Surrogate-model predictions

Compound & Space group & Case & Theory & Migration barrier [eV] \\
\hline
zinc blende ZnTe & - & Ta interstitial migration, q=+3 & ML-r²SCAN & 1.46 \\
bixbyite Sc$_2$O$_3$ & - & Se interstitial migration, q=-2 & ML-estimated r²SCAN & 1.8 \\
β-Ga$_2$O$_3$ & - & Sb interstitial migration, q=+1 & ML-estimated HSE & 0.55 \\
zinc blende GaP & - & Be interstitial migration, q=+2 & surrogate r²SCAN & 0.73 \\
tetragonal ZrO$_2$ & - & Ag interstitial migration, q=+2 & ML-estimated r²SCAN & 1.95 \\
TiO2 & I41/amd & Ag migration by the vacancy mechanism, anatase, on Ti's site, paired with a vacancy of Ti, charge -6 & estimated r²SCAN & 2.17 \\
zinc blende InP & - & Mo interstitial migration, q=+3 & estimated r²SCAN & 1.62 \\
zinc blende GaAs & - & Fe interstitial migration, q=+2 & ML-predicted r²SCAN & 0.66 \\